Estimates, from a fitted model

For each compound: ML-estimated ionization potential [eV]; ML-estimated optical dielectric constant; ML-estimated energy of formation [eV/atom]; ML-estimated band gap [electron volts]
Zn1.1Sn0.9N2 is 5.7 6.3 -0.16 1.41
ErAg3Se3 is 5.5 8.3 -0.8 1.07
In0.33Ga0.67P is 5.8 9.1 -0.47 2.13
Ne0.75Os0.25 is 10.3 3.71 -0.52 8.02
thallium(III) bromide is 7.7 4.88 -0.58 2.18
GeTe0.85Se0.15 is 4.9 38.4 -0.21 0.63
monoclinic Al2Mg2N4Sr (Cm) is 3.6 4.56 -1.3 3.77
K3Bi2Br9 is 7.0 3.97 -1.3 2.63
CCl3NO6Sn is 8.7 2.73 -0.67 3.79
CH5N2GeBr3 is 6.5 3.11 -0.42 2.98
germanium dichloride is 7.2 4.44 -0.9 4.09
hexagonal aluminum monosulfide (P63/mmc) is 6.6 5.8 -1.2 2.67
CaEuSF is 3.2 5.0 -3.0 1.67
MgCuSeF (P4/nmm) is 5.2 5.5 -1.8 2.81
RbErTe4 is 3.9 8.9 -1.0 0.96
OSe is 7.3 4.50 -0.55 3.07